Machine-learning estimates, not calculations

| Formula | Functional | Remark | Ideal work of separation [J m-2] |
|---|---|---|---|
| hexagonal LaCu2(0001)/tetragonal MoO2(100) | ML-predicted r2SCAN+rVV10 | - | 2.6 |
| cubic Fe3O4(100)/cubic MgRh2O4(100) | ML-predicted r2SCAN+rVV10 | this method failed a lab check: work of separation | 3.78 |
| Pnma NiSi(111) on P63/mmc NiSb(10-11) | ML-predicted r2SCAN+rVV10 | - | 3.14 |
| tetragonal Sr3Ti2O7(001)/tetragonal BaTiO3(100) | ML-predicted r2SCAN+rVV10 | - | 2.97 |
| trigonal Ti3O(0001)/bcc Li(111) | ML-predicted r2SCAN+rVV10 | - | 2.41 |
| P4/mmm CoPt(001) on P21/m HfTe3(001) | ML-predicted r2SCAN+rVV10 | - | 1.86 |
| rhombohedral Sb(0001)/hexagonal Nb2GaC(0001) | ML-predicted r2SCAN+rVV10 | - | 2.07 |
| L12 CuAu3(111)/hexagonal YB2(10-11) | ML-predicted r2SCAN+rVV10 | - | 2.49 |
| trigonal AgScSe2(0001)/cubic Ge(100) | ML-predicted r2SCAN+rVV10 | - | 1.32 |
| monoclinic Hf2Te(100)/tetragonal Sr3Ti2O7(001) | ML-predicted r2SCAN+rVV10 | this method failed a lab check: work of separation | 1.12 |
| Pm-3m HoMg(100) on Pnma TiSi(001) | ML-predicted r2SCAN+rVV10 | - | 2.73 |
| tetragonal WSi2(001)/orthorhombic Sr2Sn(001) | ML-predicted r2SCAN+rVV10 | this method failed a lab check: work of separation | 1.82 |
| rhombohedral Ni3Se2(01-12)/tetragonal SrGa4(112) | ML-predicted r2SCAN+rVV10 | - | 1.32 |
| orthorhombic LaGaO3(110)/foordite SnNb2O6(100) | ML-predicted r2SCAN+rVV10 | - | 0.84 |
| Rh(001) bonded to Mo2N(101) (anti-anatase type) | ML-predicted r2SCAN+rVV10 | this method has passed no lab check, and failed one on pairs that react | 4.39 |
| tetragonal MnGa(001)/cubic HfRu(100) | ML-predicted r2SCAN+rVV10 | - | 4.34 |